Surrogate-model predictions

Task: estimate the ML-estimated r2SCAN+rVV10 result for the LaPt2(110)/FePd(001) interface.
Answer: ideal work of separation (W_sep) 3.2 J/m^2